* Be2MnO4 [Pbam], interstitial Be, in the growth that favours it most: ML-r2SCAN with HSE06 band edges (remark: further charges may be stable) energy of defect formation with the Fermi level at the gap centre 1.55 eV
* orthorhombic ScInS3 [Cmc2_1], Mg-on-In substitution, in the growth that favours it most: ML-r2SCAN+rVV10 with HSE06 band edges (remark: further charges may be stable) energy of defect formation with the Fermi level at the gap centre 0.33 eV
* orthorhombic CsTlP2S6 [Imm2], Tl vacancy, in the growth that favours it most: ML-r2SCAN with HSE06 band edges (remark: further charges may be stable) energy of defect formation with the Fermi level at the gap centre 0.03 eV
* YPdBi [F-43m], Fe on Bi's site, in the growth that favours it most: ML-r2SCAN with HSE06 band edges (remark: further charges may be stable) energy of defect formation with the Fermi level at the gap centre 1.78 eV